Surrogate-model predictions for materials that may not exist (not calculations)

We ran ML-r2SCAN on CuAsO₃Cl in P1̄, triclinic and found that its electron effective mass is 14.2 electron masses.
When La2ZnS4 in P21/m is calculated with ML-r²SCAN+rVV10, the electron effective mass is 0.54 electron masses.